Machine-learning estimates, not calculations

Calculations on Pnma TiB(001) on P4/mmm TiAl(001) with estimated r2SCAN+rVV10 yield a W_sep of 4.67 J/m2.